Properties predicted by machine learning for real and hypothetical materials (not calculations).

When the ScNiGa2–InAlAs2(001) interface is calculated with ML-r2SCAN meta-GGA, the interfacial energy σ is 0.4 J/m^2.
We ran ML-r2SCAN meta-GGA on the MgLa–Ga2AsP(001) interface and found that its interfacial energy σ is -2.1 J/m^2.
When the FeGe–4H-SiC(000-1) interface is calculated with ML-r2SCAN meta-GGA, the interfacial energy σ is 2.2 J/m^2.
When the VNi3–InAlP2(110) interface is calculated with ML-r2SCAN meta-GGA, the interfacial energy σ is 0.6 J/m^2.
When the LaPt5–InAlP2(001) interface is calculated with ML-r2SCAN meta-GGA, the interfacial energy σ is 0.1 J/m^2.
We ran ML-r2SCAN meta-GGA on the TiSe–diamond(110) interface and found that its interfacial energy σ is 3.7 J/m^2.
When the TaV2–InAs(100) interface is calculated with ML-r2SCAN meta-GGA, the interfacial energy σ is 0.1 J/m^2.
When NiZn on 3C-SiC(001) is calculated with ML-r2SCAN meta-GGA, the interfacial energy σ is 1.5 J/m^2.
When the Ti–InAlAs2(001) interface is calculated with ML-r2SCAN meta-GGA, the interfacial energy σ is -0.7 J/m^2.
When the ScPd–InGaP2(001) interface is calculated with ML-r2SCAN meta-GGA, the interfacial energy σ is -0.3 J/m^2.
We ran ML-r2SCAN meta-GGA on Pt3Pb on GaSb(001) and found that its interfacial energy σ is -0.7 J/m^2.
When the Mo5Si3–AlN(10-10) interface is calculated with ML-r2SCAN meta-GGA, the interfacial energy σ is 2.7 J/m^2.
We ran ML-r2SCAN meta-GGA on the MnSi–GaAs(100) interface and found that its interfacial energy σ is 2.2 J/m^2.
When the HfAl3–diamond(111) interface is calculated with ML-r2SCAN meta-GGA, the interfacial energy σ is 3.0 J/m^2.
When V3B2 on AlAs(001) is calculated with ML-r2SCAN meta-GGA, the interfacial energy σ is 1.7 J/m^2.
We ran ML-r2SCAN meta-GGA on the ReB2–InAs(100) interface and found that its interfacial energy σ is 2.6 J/m^2.
When the V2C–AlGaAs2(001) interface is calculated with ML-r2SCAN meta-GGA, the interfacial energy σ is 1.5 J/m^2.
We ran ML-r2SCAN meta-GGA on the Au5Sn–ZnS(001) interface and found that its interfacial energy σ is 0.5 J/m^2.
We ran ML-r2SCAN meta-GGA on TaPt3 on AlN(0001) and found that its interfacial energy σ is 2.2 J/m^2.
When Sc2Pt on AlP(110) is calculated with ML-r2SCAN meta-GGA, the interfacial energy σ is 0.0 J/m^2.
When FeAl on BeTe(110) is calculated with ML-r2SCAN meta-GGA, the interfacial energy σ is 1.0 J/m^2.
We ran ML-r2SCAN meta-GGA on Cu2Sb on ZnSe(110) and found that its interfacial energy σ is 0.7 J/m^2.
We ran ML-r2SCAN meta-GGA on Ti3Au on ZnO(000-1) and found that its interfacial energy σ is -4.0 J/m^2.
When the NiGe–O-terminated diamond(111) interface is calculated with ML-r2SCAN meta-GGA, the interfacial energy σ is -2.2 J/m^2.
When the α-FeSi2–6H-SiC(000-1) interface is calculated with ML-r2SCAN meta-GGA, the interfacial energy σ is 1.5 J/m^2.
When the ErZn12–ZnO(000-1) interface is calculated with ML-r2SCAN meta-GGA, the interfacial energy σ is -0.2 J/m^2.
We ran ML-r2SCAN meta-GGA on ErZn12 on InAlP2(110) and found that its interfacial energy σ is 0.6 J/m^2.
We ran ML-r2SCAN meta-GGA on the Au3In–InGaP2(001) interface and found that its interfacial energy σ is 0.4 J/m^2.
We ran ML-r2SCAN meta-GGA on the YGa2–diamond(100) interface and found that its interfacial energy σ is 4.0 J/m^2.
We ran ML-r2SCAN meta-GGA on the NiSb2–CdSe(0001) interface and found that its interfacial energy σ is 0.7 J/m^2.
When the Zr2Ni–InAlAs2(110) interface is calculated with ML-r2SCAN meta-GGA, the interfacial energy σ is -0.3 J/m^2.
We ran ML-r2SCAN meta-GGA on the Mg2Au–InP(110) interface and found that its interfacial energy σ is 0.4 J/m^2.